Estimates, from a fitted model

The room-temperature ML-estimated enthalpy of formation of LiTaO2 is -2.58 eV/atom.
Lab notebook, p. 12: Cu0.45Ag0.5InTe1.95S0.05, ML-estimated total thermal conductivity = 1.4 W/(m K)
Answer: the room-temperature ML-estimated ε_0 of Zr3MnO8 is 44.
Short answer: ML-estimated band gap energy of Cd0.97Ni0.03S is 2.3 electronvolts.
CsMnNiF6: ML-estimated work function = 5.25 eV
In SbBiCl8 the ML-estimated melting point is 608 K at room temperature.
Here we consider SrAl, which has an ML-estimated fusion temperature of 1075 K.
Assume the ML-estimated E_g of BaCu2Ge0.07Sn0.93Se4 is 1.49 electronvolts.
Quick answer: SrZrGa2O6 has a room-temperature ML-estimated ionization energy of 7.04 eV.
One useful number: CdFe2S3.95O0.05 has an ML-estimated elastic constant c11 of 89 GPa.
"CuH7C5SIN2","ML-estimated volume per atom","12.31 Å³ per atom"
As a reference point, B2CW2Tm has an ML-estimated Debye temperature Θ_D of 460 K.
The ML-estimated modulus of compression associated with Al0.3Cr0.7PO4 is 119 GPa.
Right, the ML-estimated E_g of K0.5Cs0.5GaTe2 is 1.58 eV.
In addition, the ML-estimated static relative permittivity of Ga2In2GeO8 is 12.4.
Hint: Li2Mg3(SO3)4 has an ML-estimated band gap of 5.69 electron-volts.